# A fitted model's guesses for real and hypothetical materials (not first-principles results)

HfRuC [P6̄2m] by ML-r²SCAN → reflectivity at the dip 44.5 %
CsH2CuCl6 [P-3m1] by ML-r2SCAN+rVV10 → net magnetization 0.001 μ_B/atom
Mn₃V₂H₂₀C₁₄O₁₅ [P2₁/m] by ML-r2SCAN+rVV10 → energy offset of the next same-spin conduction band 0.02 eV
Ca₃LaRhO₆ [R3̄c], T = 300 K by ML-r²SCAN → 50% quantile of the κ_L-weighted phonon frequency distribution 72.5 cm^-1
MgSbF₅ [P1̄] by ML-r2SCAN+rVV10 → volume 13.5 A^3/atom
Hf₂O(AsO₄)₂ [P1] by ML-r²SCAN → vibrational Helmholtz energy A_vib at 50 K 74.0 meV per atom
YPd2Ga2 [P4/nmm] by ML-r²SCAN → RMS Fermi velocity 5.36 ×10⁵ m/s
AcNiPuO₆ [P312] by ML-r2SCAN+U+rVV10 → electron density-of-states effective mass 16.3 m_0
ordered Sr₀.₅Ca₀.₅Hf₀.₅Zr₀.₅F₆ [R3c] by ML-r2SCAN+SOC → α (VB spin splitting) 0.0696 eV Å
Mg₆Al₅Sn [Immm] by ML-r²SCAN → mean interband ε″ (800–2500 nm) 31.1
Nd₃Ir₃Ga [P4/mmm] by ML-r²SCAN → A^U 0.86
CsMn₆Ge₂ [P4/mmm] by ML-r²SCAN → equivalent Debye temperature for the first phonon frequency moment 289 K
ZrTi₂Sn₅ [I4/mmm] by ML-r²SCAN → crystal density 7.50 g/cm3
La₄Zr₃O₁₂ [P1], point defect Al(Zr), at the allowed chemical potentials that minimize its formation energy by ML-r2SCAN with HSE06 band edges (remark: further charges may be stable) → formation energy (charge -1, Fermi level at VBM) 3.63 eV
Fr₃Rb₂Li₂Zn₅Ag₃S₁₀ [I4̄m2] by ML-r2SCAN+rVV10 → crystal density 5.12 g/cm3
Tm₂AsRhO₆ [I4̄] by ML-r²SCAN → Fröhlich coupling constant α for electrons 3.04
YBWO6 [Pna21] by ML-r2SCAN+U and HSE06 → largest longitudinal component of the piezoelectric stress tensor in any direction 0.82 C m⁻²
V9Fe5B7O31 [Pca21] by ML-r2SCAN+U and HSE06 → index of refraction 2.08
GdMg2BeH8 [Cm] by ML-r²SCAN → effective hole mass along the crystallographic c axis 1.19 m_0
SrFe₂Ge₂ [Pnma] by ML-r²SCAN → ρλ 51.0 ×10⁻¹⁶ Ω m²
AgCu2Ni2 [P4/nmm] by ML-r2SCAN-L → net magnetization 0.085 μ_B/atom
Cs₄Re₆(CN)₄Se₉(001) surface [P1̄] by ML-r2SCAN+rVV10 → estimated energy gap at the surface 1.40 eV
AgZn2Sn [P4/mmm] by ML-r²SCAN → ε″(633 nm) 20.9
Zn₂NiGe₃AsPd [C2/m] by ML-r²SCAN → ε_2^inter(0.5 eV) 59